ML estimates for materials that may not exist (not calculations):

We ran ML-r²SCAN on TaS₂ on an InAlAs₂(110) substrate and found that its interface energy is 0.32 J/m2.
When TiIr₃ on a Cd₂SeTe(001) substrate is calculated with ML-r²SCAN, the interface energy is 1.06 J/m2.
When Y₃Ge₅ on a GaN(101̄0) substrate is calculated with ML-r²SCAN, the interface energy is 0.47 J/m2.
We ran ML-r²SCAN on Au₂Pb on an AlAs(110) substrate and found that its interface energy is 0.61 J/m2.
When TaNi3 on InP(001) is calculated with ML-r²SCAN, the interface energy is 0.58 J/m2.
We ran ML-r²SCAN on CaGe on a ZnS(001) substrate and found that its interface energy is -1.21 J/m2.
We ran ML-r²SCAN on Hf₂Ga₃ on a 4H-SiC(0001̄) substrate and found that its interface energy is 1.72 J/m2.
We ran ML-r²SCAN on Ru₂Si on a Cd₂SeTe(001) substrate and found that its interface energy is 1.29 J/m2.
We ran ML-r²SCAN on W on an InAs(001) substrate and found that its interface energy is 1.75 J/m2.
When Nb on a diamond(110) substrate is calculated with ML-r²SCAN, the interface energy is 2.90 J/m2.
When ZrCo₂ on a GaP(001) substrate is calculated with ML-r²SCAN, the interface energy is 0.18 J/m2.
When MgIn on a ZnSe(001) substrate is calculated with ML-r²SCAN, the interface energy is -0.47 J/m2.